Approximate values from a learned model for materials that may not exist:

* In<sub>2</sub>La<sub>2</sub>Mg [#127]: ML-r2SCAN meta-GGA VLT (10 nm film) 28.8 %
* PuSb [Fm-3m]: ML-r²SCAN+rVV10 VLT (10 nm film) 38.9 %
* Ga<sub>2</sub>La<sub>8</sub>Pt [#12]: ML-r2SCAN meta-GGA VLT (10 nm film) 19.7 %
* AuGe<sub>4</sub>P<sub>3</sub> [#215]: ML-r²SCAN+rVV10 VLT (10 nm film) 27.3 %
* GaMgPt [P4/nmm]: ML-r2SCAN meta-GGA VLT (10 nm film) 35.1 %
* Mg2Au8Ga [C2/m]: ML-r2SCAN meta-GGA VLT (10 nm film) 27.8 %
* CuGe<sub>2</sub>Pa<sub>9</sub>Pt<sub>3</sub>Ru [#160]: ML-r2SCAN meta-GGA VLT (10 nm film) 19.3 %
* CoCuNd<sub>2</sub> [#38]: ML-r2SCAN meta-GGA VLT (10 nm film) 23.5 %
* RuScIr2P2 [P4mm]: ML-r2SCAN meta-GGA VLT (10 nm film) 23.6 %
* MnSbSn [#69]: ML-r2SCAN meta-GGA VLT (10 nm film) 15.5 %
* La<sub>12</sub>Si<sub>5</sub>Sn [#71]: ML-r2SCAN meta-GGA VLT (10 nm film) 24.5 %
* MgTe<sub>4</sub>Tl<sub>2</sub> [#166]: ML-r2SCAN meta-GGA VLT (10 nm film) 39.8 %
* AlRh<sub>12</sub>Sc<sub>4</sub> [#229]: ML-r2SCAN meta-GGA VLT (10 nm film) 24.0 %
* Cr<sub>4</sub>Ir<sub>6</sub>Rh<sub>3</sub>Te<sub>6</sub>Ti<sub>20</sub> [#107]: ML-r2SCAN meta-GGA VLT (10 nm film) 19.9 %
* BaGaAgSn4 [Amm2]: ML-r2SCAN meta-GGA VLT (10 nm film) 20.7 %
* AuCu<sub>3</sub>Li<sub>2</sub> [#194]: ML-r2SCAN meta-GGA VLT (10 nm film) 36.2 %